Estimated by a model fitted to DFT

We ran estimated r2SCAN+rVV10 on the cubic Pd$_{3}$Sn(110)/tetragonal praseodymium oxyiodide (001) interface (remark: this method failed a lab check: work of separation) and found that its separation work is 0.6 J/m2.